A fitted model's guesses for materials that may not exist (not simulated directly)

formula  functional  remark  Young's modulus [GPa]
amorphous Hf78As13Ta9 oxide  ML-r2SCAN+rVV10  a learned potential made the glass  131
amorphous Sn35Pa27Al22Ga16 oxide  ML-r2SCAN+rVV10  a learned potential made the glass  122
melt-quenched amorphous SnO<sub>2</sub>-In<sub>2</sub>O<sub>3</sub>-HfO<sub>2</sub>-ZnO (molar ratio 62.9:12.4:15.7:9)  ML-r2SCAN+rVV10  a learned potential made the glass  125
amorphous Fe57Co28Si15  ML-DFT (r2SCAN)  a learned potential made the glass; the modulus is about 15% above a fully relaxed glass's  161
melt-quenched amorphous SiO<sub>2</sub>-CaO-B<sub>2</sub>O<sub>3</sub>-Al<sub>2</sub>O<sub>3</sub> (molar ratio 56.7:32.2:7.2:3.9)  ML-r2SCAN+rVV10  a learned potential made the glass  65
melt-quenched amorphous MgO-CaO-SiO<sub>2</sub> (molar ratio 48:40:12)  ML-r2SCAN+rVV10  a learned potential made the glass  92
amorphous Sn74In20Hf6 oxide  ML-r2SCAN+rVV10  a learned potential made the glass  127
melt-quenched amorphous Y<sub>2</sub>O<sub>3</sub>-GeO<sub>2</sub>-Al<sub>2</sub>O<sub>3</sub> (molar ratio 46.9:46.2:6.9)  ML-r2SCAN+rVV10  a learned potential made the glass  106
melt-quenched amorphous GeO<sub>2</sub>-CaO-ZrO<sub>2</sub> (molar ratio 45:35:20)  ML-r2SCAN+rVV10  a learned potential made the glass  81
melt-quenched amorphous Al<sub>2</sub>O<sub>3</sub>-ZnO-TiO<sub>2</sub> (molar ratio 39.9:47.6:12.6)  ML-r2SCAN+rVV10  a learned potential made the glass  125
melt-quenched amorphous TiO<sub>2</sub>/Al<sub>2</sub>O<sub>3</sub>-doped SiO<sub>2</sub> (14.7 mol% TiO<sub>2</sub> and 4.7 mol% Al<sub>2</sub>O<sub>3</sub>)  ML-r2SCAN+rVV10  a learned potential made the glass  66
melt-quenched amorphous Al<sub>2</sub>O<sub>3</sub>-HfO<sub>2</sub>-TeO<sub>2</sub> (molar ratio 44.9:31.9:23.2)  ML-r2SCAN+rVV10  a learned potential made the glass  129
amorphous Sb26Si8Te58Se8  ML-r2SCAN+rVV10  a learned potential made the glass  18.7
melt-quenched amorphous Ta<sub>2</sub>O<sub>5</sub>-TiO<sub>2</sub>-HfO<sub>2</sub> (molar ratio 49.3:28.4:22.4)  ML-r2SCAN+rVV10  a learned potential made the glass  102
a-Fe<sub>59</sub>Si<sub>30</sub>Mo<sub>11</sub>  ML-DFT (r2SCAN)  a learned potential made the glass; the modulus is about 15% above a fully relaxed glass's  167
amorphous Al84La9Sr7 oxynitride with 36% N  ML-r2SCAN+rVV10  a learned potential made the glass  150
melt-quenched amorphous Ta<sub>2</sub>O<sub>5</sub>-doped HfO<sub>2</sub> (10.5 mol% Ta<sub>2</sub>O<sub>5</sub>)  ML-r2SCAN+rVV10  a learned potential made the glass  142
melt-quenched amorphous Zr<sub>60</sub>Mg<sub>25</sub>Se<sub>15</sub>  ML-r2SCAN+rVV10  a learned potential made the glass  73
amorphous Si60B37Ni3 oxide  ML-r2SCAN+rVV10  a learned potential made the glass  45.5
a-Fe<sub>68</sub>B<sub>28</sub>Ni<sub>4</sub>  ML-DFT (r2SCAN)  a learned potential made the glass; the modulus is about 15% above a fully relaxed glass's  196
melt-quenched amorphous B<sub>47</sub>Co<sub>29</sub>Ga<sub>24</sub>  ML-DFT (r2SCAN)  a learned potential made the glass; the modulus is about 15% above a fully relaxed glass's  162
melt-quenched amorphous Hf<sub>0.64</sub>B<sub>0.36</sub>O<sub>1.42</sub>N<sub>0.27</sub>  ML-r2SCAN+rVV10  a learned potential made the glass  127
melt-quenched amorphous Se<sub>65</sub>Sb<sub>35</sub>  ML-r2SCAN+rVV10  a learned potential made the glass  19.7
melt-quenched amorphous MgO-doped La<sub>2</sub>O<sub>3</sub> (14.8 mol% MgO)  ML-r2SCAN+rVV10  a learned potential made the glass  77
melt-quenched amorphous In<sub>0.66</sub>Ga<sub>0.22</sub>Sn<sub>0.12</sub>O<sub>1.56</sub>  ML-r2SCAN+rVV10  a learned potential made the glass  113
amorphous Te70Hf22Ta8 oxide  ML-r2SCAN+rVV10  a learned potential made the glass  58
melt-quenched amorphous TiO<sub>2</sub>-doped ZrO<sub>2</sub> (3 mol% TiO<sub>2</sub>)  ML-r2SCAN+rVV10  a learned potential made the glass  140
melt-quenched amorphous Se<sub>48</sub>S<sub>23</sub>Ge<sub>19</sub>Ag<sub>10</sub>  ML-r2SCAN+rVV10  a learned potential made the glass  19.5
melt-quenched amorphous C<sub>41</sub>Si<sub>24</sub>Cu<sub>22</sub>N<sub>13</sub> (ρ = 2.934 g/cm³)  ML-r2SCAN+rVV10  a learned potential made the glass  260
melt-quenched amorphous ZrO<sub>2</sub>-Al<sub>2</sub>O<sub>3</sub>-HfO<sub>2</sub> (molar ratio 60.8:26.6:12.7)  ML-r2SCAN+rVV10  a learned potential made the glass  147
melt-quenched amorphous HfO<sub>2</sub>-GeO<sub>2</sub> (30 mol% GeO<sub>2</sub>, balance HfO<sub>2</sub>)  ML-r2SCAN+rVV10  a learned potential made the glass  122
amorphous Si28N45H27 at 2.530 g/cm³  ML-r2SCAN+rVV10  a learned potential made the glass  166